{"formula": "GaP₀.₂₅As₀.₇₅/gallium arsenide interface, strained to AlAs (001)", "xc": "ML-HSE06+SOC", "remark": "this method failed a lab check", "valence-band edge of GaAs₀.₇₅P₀.₂₅ above that of GaAs [eV]": -0.1}
{"formula": "Sn₀.₁₂₅Ge₀.₈₇₅/Ge₀.₁₂₅Si₀.₈₇₅ interface, strained to Si₀.₇₅Ge₀.₂₅ (001)", "xc": "ML-HSE06+SOC", "remark": "this method failed a lab check", "valence-band edge of Ge₀.₈₇₅Sn₀.₁₂₅ above that of Si₀.₈₇₅Ge₀.₁₂₅ [eV]": 1.1}
{"formula": "indium arsenide/Al₀.₃₁₂₅In₀.₆₈₇₅As interface, strained to InP (001)", "xc": "ML-HSE06+SOC", "remark": "this method failed a lab check", "valence-band edge of InAs above that of In₀.₆₈₇₅Al₀.₃₁₂₅As [eV]": 0.3}
{"formula": "indium phosphide/magnesium selenide interface, strained to GaP (001)", "xc": "ML-HSE06+SOC", "remark": "this method failed a lab check", "valence-band edge of InP above that of MgSe [eV]": 1.4}
{"formula": "InSb₀.₀₆₂₅As₀.₉₃₇₅/In₀.₅Al₀.₅As₀.₆₂₅Sb₀.₃₇₅ interface, strained to GaSb (001)", "xc": "ML-HSE06+SOC", "remark": "this method failed a lab check", "valence-band edge of InAs₀.₉₃₇₅Sb₀.₀₆₂₅ above that of In₀.₅Al₀.₅As₀.₆₂₅Sb₀.₃₇₅ [eV]": 0.0}
{"formula": "Al₀.₅Ga₀.₅As₀.₅Sb₀.₅/In₀.₁₈₇₅Al₀.₁₈₇₅Ga₀.₆₂₅As interface, strained to GaAs (001)", "xc": "ML-HSE06+SOC", "remark": "this method failed a lab check", "valence-band edge of Al₀.₅Ga₀.₅As₀.₅Sb₀.₅ above that of In₀.₁₈₇₅Al₀.₁₈₇₅Ga₀.₆₂₅As [eV]": 0.4}
{"formula": "Al₀.₈₇₅Ga₀.₁₂₅As₀.₀₆₂₅Sb₀.₉₃₇₅/In₀.₆₂₅Al₀.₃₇₅P₀.₆₈₇₅Sb₀.₃₁₂₅ interface, strained to GaSb (110)", "xc": "ML-HSE06+SOC", "remark": "this method failed a lab check", "valence-band edge of Al₀.₈₇₅Ga₀.₁₂₅As₀.₀₆₂₅Sb₀.₉₃₇₅ above that of In₀.₆₂₅Al₀.₃₇₅P₀.₆₈₇₅Sb₀.₃₁₂₅ [eV]": 0.2}
{"formula": "In0.875Al0.125As/In0.125Al0.875P on GaAs(001)", "xc": "ML-HSE06+SOC", "remark": "this method failed a lab check", "valence-band edge of In₀.₈₇₅Al₀.₁₂₅As above that of In₀.₁₂₅Al₀.₈₇₅P [eV]": 1.1}
{"formula": "In0.625Al0.375As/Al0.0625Ga0.9375Sb on InP(110)", "xc": "ML-HSE06+SOC", "remark": "this method failed a lab check", "valence-band edge of In₀.₆₂₅Al₀.₃₇₅As above that of Al₀.₀₆₂₅Ga₀.₉₃₇₅Sb [eV]": -1.0}
{"formula": "Al0.1875Ga0.8125P/In0.8125Ga0.1875As0.5P0.5 on GaAs(001)", "xc": "ML-HSE06+SOC", "remark": "this method failed a lab check", "valence-band edge of Al₀.₁₈₇₅Ga₀.₈₁₂₅P above that of In₀.₈₁₂₅Ga₀.₁₈₇₅As₀.₅P₀.₅ [eV]": -0.4}
{"formula": "GaAs0.125P0.875/In0.125Al0.6875Ga0.1875As0.4375Sb0.5625 on GaAs0.25P0.75(110)", "xc": "ML-HSE06+SOC", "remark": "this method failed a lab check", "valence-band edge of GaAs₀.₁₂₅P₀.₈₇₅ above that of In₀.₁₂₅Al₀.₆₈₇₅Ga₀.₁₈₇₅As₀.₄₃₇₅Sb₀.₅₆₂₅ [eV]": -1.1}
{"formula": "Sn₀.₁₂₅Si₀.₈₇₅/Ge₀.₈₇₅Si₀.₁₂₅ interface, strained to Si₀.₅Ge₀.₅ (001)", "xc": "ML-HSE06+SOC", "remark": "this method failed a lab check", "valence-band edge of Si₀.₈₇₅Sn₀.₁₂₅ above that of Si₀.₁₂₅Ge₀.₈₇₅ [eV]": -0.4}
{"formula": "In0.625Ga0.375As0.0625P0.9375/GaAs on AlAs0.5625P0.4375(001)", "xc": "ML-HSE06+SOC", "remark": "this method failed a lab check", "valence-band edge of In₀.₆₂₅Ga₀.₃₇₅As₀.₀₆₂₅P₀.₉₃₇₅ above that of GaAs [eV]": -0.4}
{"formula": "Ga₀.₁₈₇₅Al₀.₈₁₂₅As/zinc selenide interface, strained to AlAs₀.₇₅P₀.₂₅ (001)", "xc": "ML-HSE06+SOC", "remark": "this method failed a lab check", "valence-band edge of Al₀.₈₁₂₅Ga₀.₁₈₇₅As above that of ZnSe [eV]": 0.6}
{"formula": "indium phosphide/In₀.₁₂₅Ga₀.₈₇₅As₀.₇₅P₀.₂₅ interface, strained to CdS₀.₅₆₂₅Se₀.₄₃₇₅ (001)", "xc": "ML-HSE06+SOC", "remark": "this method failed a lab check", "valence-band edge of InP above that of In₀.₁₂₅Ga₀.₈₇₅As₀.₇₅P₀.₂₅ [eV]": -0.5}
{"formula": "Al0.5Ga0.5As0.3125P0.6875/In0.5Ga0.5As0.125P0.875 on GaAs(001)", "xc": "ML-HSE06+SOC", "remark": "this method failed a lab check", "valence-band edge of Al₀.₅Ga₀.₅As₀.₃₁₂₅P₀.₆₈₇₅ above that of In₀.₅Ga₀.₅As₀.₁₂₅P₀.₈₇₅ [eV]": -0.1}
{"formula": "In₀.₂₅Ga₀.₇₅As₀.₃₁₂₅Sb₀.₆₈₇₅/Al₀.₃₇₅In₀.₆₂₅As interface, strained to InAs (001)", "xc": "ML-HSE06+SOC", "remark": "this method failed a lab check", "valence-band edge of In₀.₂₅Ga₀.₇₅As₀.₃₁₂₅Sb₀.₆₈₇₅ above that of In₀.₆₂₅Al₀.₃₇₅As [eV]": 0.6}
{"formula": "MgS0.3125Te0.6875/In0.3125Ga0.6875As0.25Sb0.75 on ZnTe(001)", "xc": "ML-HSE06+SOC", "remark": "this method failed a lab check", "valence-band edge of MgS₀.₃₁₂₅Te₀.₆₈₇₅ above that of In₀.₃₁₂₅Ga₀.₆₈₇₅As₀.₂₅Sb₀.₇₅ [eV]": -1.4}
{"formula": "Ge₀.₁₂₅Si₀.₈₇₅/Si₀.₈₁₂₅Ge₀.₀₆₂₅Sn₀.₁₂₅ interface, strained to Si₀.₇₅Ge₀.₂₅ (110)", "xc": "ML-HSE06+SOC", "remark": "this method failed a lab check", "valence-band edge of Si₀.₈₇₅Ge₀.₁₂₅ above that of Si₀.₈₁₂₅Ge₀.₀₆₂₅Sn₀.₁₂₅ [eV]": -0.4}
{"formula": "Ge₀.₂₈₁₂₅Si₀.₇₁₈₇₅/Sn₀.₀₆₂₅Si₀.₉₃₇₅ interface, strained to Si (001)", "xc": "ML-HSE06+SOC", "remark": "this method failed a lab check", "valence-band edge of Si₀.₇₁₈₇₅Ge₀.₂₈₁₂₅ above that of Si₀.₉₃₇₅Sn₀.₀₆₂₅ [eV]": 0.0}
{"formula": "gallium nitride/Ga₀.₈₁₂₅In₀.₁₈₇₅N interface, strained to AlN (0001)", "xc": "ML-HSE06+SOC", "remark": "this method failed a lab check", "valence-band edge of GaN above that of In₀.₁₈₇₅Ga₀.₈₁₂₅N [eV]": -0.3}
{"formula": "Ge₀.₆₈₇₅Si₀.₃₁₂₅/Ge₀.₅Si₀.₅ interface, strained to Si₀.₁₈₇₅Ge₀.₈₁₂₅ (001)", "xc": "ML-HSE06+SOC", "remark": "this method failed a lab check", "valence-band edge of Si₀.₃₁₂₅Ge₀.₆₈₇₅ above that of Si₀.₅Ge₀.₅ [eV]": 0.1}
{"formula": "GaSb₀.₁₂₅As₀.₈₇₅/aluminum arsenide interface, strained to In₀.₃₁₂₅Ga₀.₆₈₇₅P (001)", "xc": "ML-HSE06+SOC", "remark": "this method failed a lab check", "valence-band edge of GaAs₀.₈₇₅Sb₀.₁₂₅ above that of AlAs [eV]": 0.8}
{"formula": "Al₀.₈₇₅In₀.₁₂₅P/gallium phosphide interface, strained to GaAs (001)", "xc": "ML-HSE06+SOC", "remark": "this method failed a lab check", "valence-band edge of In₀.₁₂₅Al₀.₈₇₅P above that of GaP [eV]": -0.6}